{"compound": "YCoGa2", "space_group": "Cmmm", "system": "(111) surface", "method": "ML-r²SCAN", "surface energy γ [J/m2]": 1.33}
{"compound": "YIr2H2C", "space_group": "I4/mmm", "system": "(114) surface", "method": "ML-r²SCAN", "surface energy γ [J/m2]": 1.33}
{"compound": "CsNaTcF6", "space_group": "P-31c, #163", "system": "(0001)-oriented surface", "method": "ML-r2SCAN+rVV10", "surface energy γ [J/m2]": 0.25}
{"compound": "CuAl3As2Se2", "space_group": "P-4m2, #115", "system": "(0 0 1)-oriented surface", "method": "ML-r²SCAN", "surface energy γ [J/m2]": 0.37}
{"compound": "ThWGa2", "space_group": "Pnma, #62", "system": "(1 1 2)-oriented surface", "method": "ML-LDA", "surface energy γ [J/m2]": 1.74}
{"compound": "Sc2SnSb", "space_group": "Cmcm, #63", "system": "(0 0 1)-oriented surface", "method": "ML-GGA-PBEsol", "surface energy γ [J/m2]": 0.83}
{"compound": "NiMnGa4O9", "space_group": "Cc, #9", "system": "(0 0 1)-oriented surface", "method": "ML-r2SCAN+U", "surface energy γ [J/m2]": 1.44}
{"compound": "CdZn5Be4S10", "space_group": "Cm, #8", "system": "(0 1 0)-oriented surface", "method": "ML-r²SCAN", "surface energy γ [J/m2]": 0.52}
{"compound": "HoCo3Si2", "space_group": "P6/mmm, #191", "system": "(11-20)-oriented surface", "method": "ML-r²SCAN", "surface energy γ [J/m2]": 2.35}
{"compound": "RbTlPbO3", "space_group": "C2/c, #15", "system": "(1 1 -1)-oriented surface", "method": "ML-r²SCAN", "surface energy γ [J/m2]": 0.30}
{"compound": "Ga4Hg3", "space_group": "I-43d, #220", "system": "(1 1 0)-oriented surface", "method": "ML-r²SCAN", "surface energy γ [J/m2]": 0.37}
{"compound": "Ir3AsP", "space_group": "I4/mmm, #139", "system": "(0 0 1)-oriented surface", "method": "ML-r²SCAN", "surface energy γ [J/m2]": 0.34}
{"compound": "BePaSb2", "space_group": "P4/mmm, #123", "system": "(1 0 2)-oriented surface", "method": "ML-r²SCAN", "surface energy γ [J/m2]": 0.59}
{"compound": "FeBa2CuAs2", "space_group": "Pmmn, #59", "system": "(0 0 1)-oriented surface", "method": "ML-r2SCAN+rVV10", "surface energy γ [J/m2]": 0.48}
{"compound": "Sc2In5Ga3", "space_group": "Cmc21", "system": "(010) surface", "method": "ML-r²SCAN", "surface energy γ [J/m2]": 0.61}
{"compound": "BeZn3S4", "space_group": "Pmn2_1, #31", "system": "(1 2 0)-oriented surface", "method": "ML-r²SCAN", "surface energy γ [J/m2]": 0.49}